compound, symmetry, case, method, remark, result
a-S₀.₉₁Ge₀.₀₉, -, -, ML-HSE06 hybrid DFT, a learned potential made the glass, estimated gap without tail states 3.27 eV
H in Co at 450 K, -, -, ML-r2SCAN meta-GGA, -, free energy of segregation to grain boundaries -0.24 eV
YPdCd2, Cmcm, (001) surface, ML-r2SCAN meta-GGA, -, surface energy 1.12 J/m2
hexagonal C(0001)/rhombohedral B(101̄1) junction, -, -, ML-r2SCAN+rVV10, this method failed a lab check, work of separation 0.52 J/m²
Mg₂SnSiAs₄, I4̄, S_As center, ML-HSE06 hybrid DFT, further charges may be stable, transition level above valence band (+1/0) 1.35 eV
Pb20H22CuN4S8, P-1, -, ML-HSE06 hybrid DFT, -, estimated band gap 1.27 eV
amorphous Ge22Ga21S57, -, -, ML-r2SCAN+D3, a learned potential made the glass, estimated gap without tail states 2.14 eV
Ca(001) in contact with B-terminated CuAl2-structured Ta₂B(001), -, -, ML-r2SCAN+rVV10, this method failed a lab check, work of separation 2.14 J/m²
a-Te₀.₄₉Se₀.₂₈As₀.₁₂Sb₀.₁₁, -, -, ML-r2SCAN+rVV10, a learned potential made the glass, formation energy 0.03 eV/atom
β-Al₀.₂₅In₀.₅Ga₁.₂₅O₃/β-Al₀.₇₅Ga₁.₂₅O₃ interface on a (010) β-AlGaO₃ substrate, -, -, an ML model of a dielectric-dependent hybrid + SOC, this method failed a lab check, hole barrier from the first layer into the second 0.21 eV
Mg₆Ir₅Ge, Immm, -, ML-r2SCAN meta-GGA, -, estimated band gap 0.00 eV
TiN(110)/single-layer SnSe contact, -, -, ML-r2SCAN+rVV10 with HSE06 band edges, this method failed a lab check, electron barrier 0.80 eV
Ni₂MoTe₄, I4̄2m, temperature: 300, ML-r2SCAN+rVV10, -, mean lattice thermal conductivity with one isotope of each element at 300 K by the Boltzmann equation in r2SCAN 4.0 W/(m K)
Zr2Si, Pnma, -, ML-r2SCAN meta-GGA, -, energy of formation -0.71 eV/atom
In₈Ga₄Sn₃Ge, R3m, -, ML-r2SCAN meta-GGA, -, estimated band gap 0.00 eV
AuAl₂(111)/single-layer BiOCl contact, -, -, ML-r2SCAN+rVV10, -, unrelaxed work of separation 0.35 J/m²
double perovskite Sr₂FeSbO₆, P2₁/c, -, ML-r2SCAN+U, without LO-TO splitting, top optical phonon 765 cm-1
tetragonal Sr₃Ti₂O₇(001) with a rhombohedral B₆As(101̄1) overlayer, -, -, ML-r2SCAN+rVV10 with HSE06 band edges, -, valence offset (film less substrate) 0.97 eV
In₀.₅₆₂₅Al₀.₄₃₇₅P/MgS interface on a (110) Hg₀.₃₇₅Mg₀.₆₂₅S substrate, -, -, ML-HSE06 + SOC, this method failed a lab check, hole barrier from the first layer into the second 1.91 eV
C₁₀H₈Rb₃ClN₂O₄S₂, C2/c, -, ML-r2SCAN+rVV10, -, bulk modulus 17.0 GPa
RbLa5Te8, I-4, -, ML-r2SCAN meta-GGA, -, bulk modulus 43.0 GPa
I41/a SrZnF4(001) on I4mm Pb2ZrTiO6(110) [perovskite (100)], -, -, ML-r2SCAN+rVV10, this method failed a lab check, work of separation 1.27 J/m²
SrZrGe₂S₇, P2/m, -, ML-HSE06 hybrid DFT, -, estimated band gap 2.28 eV
interface between RhPb₂ and InAlAs₂(001), -, -, ML-r2SCAN meta-GGA, -, interface energy 0.60 J/m²